Machine-learning estimates, not calculations

Pm-3m Ni3Si(100) on I4/mcm W5Si3(100)
functional: estimated r2SCAN+rVV10
interfacial work of separation: 4.2 J m⁻²

film of dinickel boride (110) on SrGd₂O₄(001)
functional: estimated r2SCAN+rVV10
remark: this method failed a lab check: work of separation
interfacial work of separation: 1.5 J m⁻²